crystal, symmetry, case, functional, remark, result
C8H24N4P4, I41/a, temperature: 300, ML-r2SCAN+rVV10, -, "isotopically pure average lattice thermal conductivity at 300 K (r2SCAN, BTE) 2.12 W/mK"
a-P0.61Ta0.39O1.637N0.575, -, -, ML-r2SCAN+rVV10, a learned potential made the glass, mass density (ρ) 4.95 g cm⁻³
"silicon(001)/nickel diarsenide interface, with Al segregated at the interface", -, -, ML-DFT-r2SCAN, -, interfacial energy γ 0.71 J/m2
BaSbTaO6, P-31c, -, ML-DFT-r2SCAN, -, effective mass of holes 3.24 m₀
SiGe(110)/nickel monoaluminide interface, -, -, ML-r2SCAN with HSE06 band edges, this method failed a lab check, n-type SBH 0.63 eV
MoNi4 on SiGe(001), -, -, ML-DFT-r2SCAN, -, interfacial energy γ -0.27 J/m2
GeOS, "P21/c, monoclinic", vacant sulfur site, ML-DFT-HSE06, further charges may be stable, (0/-) acceptor level above the valence band 3.23 eV
molybdenum(110) coating on C49-type titanium disilicide (111), -, -, ML-r2SCAN+rVV10, this method failed a lab check, interfacial work of separation 4.20 J/m2
V4In2PtSe5O9, "I4mm, tetragonal", -, ML-DFT-r2SCAN, -, estimated band gap 0.00 eV
Bi11SbF36, "C2, monoclinic", -, ML-DFT-r2SCAN, -, CBM effective mass 4.0 m₀
"silicon(001)/TaNi3 interface, with Sc segregated at the interface", -, -, ML-r2SCAN with HSE06 band edges, this method failed a lab check, n-type SBH 0.43 eV
α-Ge3N4(10-10) covered by cubic hafnium carbide (100), -, -, ML-r2SCAN+rVV10 with HSE06 band edges, this method failed a lab check, n-type SBH 1.95 eV
Sr3Zn8, Immm, "neutral Zn vacancy, Zn-rich", ML-DFT-r2SCAN, -, energy of formation 0.69 eV
Al12Sn3C13, P21/m, -, ML-r2SCANh, -, static k value 18.7
amorphous 91La2O3-9Al2O3 (mol%), -, -, ML-r2SCAN+rVV10, a learned potential made the glass, energy of formation ΔE_f -3.64 eV/atom
a-Ge39Sb5Te39Se17, -, -, ML-r2SCAN with HSE06's shift, a learned potential made the glass; this method failed a lab check, estimated optical band gap (Tauc) 0.54 eV
amorphous Ge61Ti31Hf8 oxide, -, -, ML-r2SCAN+rVV10, a learned potential made the glass, mass density (ρ) 4.20 g cm⁻³
amorphous Te56Zn27Hf17 oxide, -, -, ML-r2SCAN with HSE06's shift, a learned potential made the glass; this method failed a lab check, estimated optical band gap (Tauc) 3.80 eV
TiW7O16, "P-6m2, hexagonal", -, ML-HSE06+D3, -, estimated band gap 0.81 eV
AgNi2PS4, Pmn21, "Ag and Ni on each other's sites, charge: 0", ML-DFT-r2SCAN, -, energy cost of swapping two nearby atoms 0.41 eV
platinum disulfide monolayer on a molybdenum(111) electrode, -, -, ML-r2SCAN+rVV10, -, work per unit area to rigidly separate the interface 4.37 J/m2
Mg3MnSe4, "P3, trigonal", -, ML-DFT-r2SCAN, without LO-TO splitting, ω_max(Γ) 305 1/cm
cubic ruthenium monosilicide (100)/cubic cadmium selenide (100) interface, -, -, ML-r2SCAN+rVV10 with HSE06 band edges, -, valence-band offset (RuSi minus CdSe) 0.82 eV
aluminum antimonide (001)/Pd3Sn interface, -, -, ML-r2SCAN with HSE06 band edges, this method failed a lab check, n-type SBH 0.94 eV